Estimates, from a fitted model

compound | ML-estimated energy gap [eV]
Ga1.2Cu0.8Se2.01 1.58
RbIn 0.68
CaY2NiO5 2.69
RbIn1.8V0.2O6 3.13
Sr0.89Ge0.11S 3.32
Ag2ZrF2(SeS3)2 (Cmce) 1.69
Nd2Ce6V2WO20 2.31
K0.1Rb1.9MnGe3O8 3.57
MgMoZnSO4 3.15
Fe18Bi3HSe16 0.50
K2Hf0.94Ta0.06Cl6 4.20
Bi4Pt(SbO5)2 1.64
RbLi2Si17 1.03
CrTlSe3 0.61
Ca0.2Pb0.3TaS3 (Pnma) 1.13
As4Pb7Se13 0.85
Li2.8Na0.2N 2.24
KCd2GaSe4 2.18
Sm0.04In1.96Se3 1.73
Na2Zn3Ge2S8 3.18
Hg0.6Mg0.4Se 1.17
EuGeP2Pd3S10 1.70
Sc2SnSe5 0.96
Li2Tb2As2S9 2.29
AgSb2S3Cl (P21/m) 1.89
CaAsSe3 1.71
CrBr2.7Cl0.3 1.65
RbAuI2.4Br0.6 1.15
Si0.4Ge0.6O2 6.32
BaCd3Se4 2.08
Ga0.68In0.32As0.18Sb0.82 0.49
InFeS 0.62